Estimated by a model fitted to DFT

With ML-r2SCAN+rVV10, we obtain for HgCdO₂(100) with a Hf₂N₂S(011̄1) overlayer a work of separation of 1.15 J/m².

With ML-r2SCAN+rVV10, we obtain for ThGe(100) with a TbAs(100) overlayer a work of separation of 1.76 J/m².

Calculations on I4/mmm WSi2(101) on P-6m2 WC(10-10) with ML-r2SCAN+rVV10 yield a work of separation of 3.77 J/m².

With ML-r2SCAN+rVV10, we obtain for Mg₂NF(001) with a SrBi₂O₄(100) overlayer a work of separation of 0.51 J/m².